Rough figures, taken from calculations and perturbed at random

ferroelectric orthorhombic HfO2, (La_Hf–Y_Hf) defect complex by approximate HSE06 hybrid DFT (remark: the host may rearrange around La_Hf–Y_Hf(+2); the host may rearrange around La_Hf–Y_Hf(+1)) -> trap depth Ec − Et (2+/+) 5.37 eV